Surrogate-model predictions

## CuZn(110) on a ceria(111) substrate
estimated r2SCAN+rVV10 results
remark: this method failed a lab check: a work of adhesion's change between two substrates
work of separation: 1.28 J m⁻²

## palladium(111)/titanium nickel tin (110)
estimated r2SCAN+rVV10 results
remark: this method failed a lab check: work of separation
work of separation: 4.18 J m⁻²

## VRh3(111)/niobium diantimonide (10-1)
estimated r2SCAN+rVV10 results
work of separation: 2.63 J m⁻²

## NaHoS2(10-11)/RbLuS2(0001)
estimated r2SCAN+rVV10 results
work of separation: 0.5 J m⁻²

## germanium(110)/zinc oxide (11-20)
estimated r2SCAN+rVV10 results
work of separation: 1.55 J m⁻²

## Be(0001) on Sn-ended Ti2SnC(0001) (211 MAX structure)
estimated r2SCAN+rVV10 results
remark: this method has passed no lab check, and failed one on pairs that react
work of separation: 1.61 J m⁻²

## tantalum nitride (10-10) (P-6m2)/dinickel boride (101)
estimated r2SCAN+rVV10 results
work of separation: 2.27 J m⁻²

## Pm-3m VTc(110) on Pmmn TaNi3(010)
estimated r2SCAN+rVV10 results
work of separation: 5.3 J m⁻²

## P63/mmc Ti2GaN(0001) on P-6m2 MoC(10-10)
estimated r2SCAN+rVV10 results
work of separation: 6.72 J m⁻²

## FeCo(110)/trigonal lanthanum oxide (01-11)
estimated r2SCAN+rVV10 results
remark: this method failed a lab check: work of separation
work of separation: 1.41 J m⁻²

## titanium disilicide (001) (Cmcm)/indium bismuthide (001)
estimated r2SCAN+rVV10 results
work of separation: 0.78 J m⁻²

## tantalum(110)/Nb2AlC(0001)
estimated r2SCAN+rVV10 results
work of separation: 5.48 J m⁻²

## iridium monosilicide (011)/germanium monosulfide (001)
estimated r2SCAN+rVV10 results
remark: this method failed a lab check: work of separation
work of separation: 1.34 J m⁻²

## dysprosium dihydride (111)/NbIr3(111)
estimated r2SCAN+rVV10 results
work of separation: 3.13 J m⁻²

## P-3m1 PtSe2(0001) on P4/nmm NaMgAs(001)
estimated r2SCAN+rVV10 results
remark: this method failed a lab check: work of separation
work of separation: 0.41 J m⁻²

## HfMo2(100)/LaRh2(100)
estimated r2SCAN+rVV10 results
work of separation: 5.3 J m⁻²